* Ba2Be2Ge5O20Sc4 (No. 15): ML-r²SCAN predicted energy band gap 4.65 eV
* Cd3S12Si4Zn (No. 15): ML-HSE predicted energy band gap 3.45 eV
* Nd2O2Sn (No. 225): ML-r²SCAN E_form -2.60 eV/atom
* tetragonal MnGa(001) on top of cubic SrS(100): ML-r2SCAN+rVV10 with HSE06 band edges (remark: this method failed a lab check) Schottky barrier Φ_n 0.57 eV
* As in Ru at 600 K: ML-r²SCAN Gibbs free energy of grain boundary segregation -0.95 eV
* B15Co59Mg4Ta22 amorphous alloy: ML-r²SCAN (remark: a learned potential made the glass) formation energy -0.03 eV/atom
* HfO4Sn (No. 140): ML-HSE E_form -2.53 eV/atom
* In2AsP (P-4m2), B on As's site, in the growth that favours it most: ML-r2SCAN+rVV10 with HSE06 band edges (remark: further charges may be stable) defect formation energy at mid-gap 2.87 eV
* LiCu4Ge2 (P42/mnm), (310) surface: ML-RPBE H adsorption energy (RPBE) -0.09 eV
* Ge0.90625Sn0.09375/GaAs on InP(001): ML-HSE06 + spin-orbit coupling (remark: this method failed a lab check) band offset VBM(Ge0.90625Sn0.09375) − VBM(GaAs) 0.50 eV
* a-La0.45Ti0.3Zr0.25O1.775: ML-r2SCAN+rVV10 (remark: a learned potential made the glass) formation energy -3.66 eV/atom
* F2H5P2Tl (No. 14): ML-r2SCAN and r2SCAN+rVV10 static dielectric constant ε_0 7.5
* C4SbTh3 (No. 121): ML-r2SCAN+rVV10 E_form -0.36 eV/atom
* Ba2GeS5Sc (No. 25), (111) surface plane: ML-r²SCAN surface formation energy 0.47 J m⁻²
* a-Ge57Sb33Si10: ML-r2SCAN+rVV10 (remark: a learned potential made the glass) formation energy 0.18 eV/atom
* O6STe (No. 191), (10-10) surface plane, from the bulk band edges: ML-HSE ionization potential 10.19 eV
* cubic LiCl(100)/tetragonal Bi2OS2(001) interface: ML-r2SCAN+rVV10 with HSE06 band edges band offset VBM(LiCl) − VBM(Bi2OS2) -2.30 eV
* junction between AlSb and GaAs0.8125P0.125Sb0.0625 grown on GaSb(001): ML-HSE06 + spin-orbit coupling (remark: this method failed a lab check) band offset VBM(AlSb) − VBM(GaAs0.8125P0.125Sb0.0625) -0.20 eV
* a-Ga39Ge14Se47: ML-r²SCAN (remark: a learned potential made the glass) static dielectric constant ε_0 14.5
* MgN2Sn (No. 122), N(Sn): ML-HSE (remark: further charges may be stable) (+1/0) donor level above the valence band 2.04 eV
* B16Nb15Y (No. 35), (010) surface plane: ML-r²SCAN surface formation energy 2.73 J m⁻²
* R-3m YOF(0001) on R-3m BaGeF6(11-20): ML-r2SCAN+rVV10 with HSE06 band edges band offset VBM(YOF) − VBM(BaGeF6) 3.22 eV
* C12H12N2Te2 (No. 2): ML-r2SCAN+rVV10 electron effective mass 2.26 mₑ
* a-La0.68Hf0.32O1.66: ML-r2SCAN+rVV10 (remark: a learned potential made the glass) Young's modulus E 93 GPa